Surrogate-model predictions

Formula  Theory  Remark  Ideal work of separation (W_sep) [J/m2]
TiB2(10-12) covered by Zr2Si(001)  estimated r²SCAN+rVV10  -  4.4
Pm-3m TbMg(111) on Fm-3m PrH2(111)  estimated r²SCAN+rVV10  -  1.5
TlF3(101) covered by RbI(110)  estimated r²SCAN+rVV10  -  0.77
Rb2Se(111) covered by TiSe2(0001)  estimated r²SCAN+rVV10  this method failed a lab check: work of separation  0.31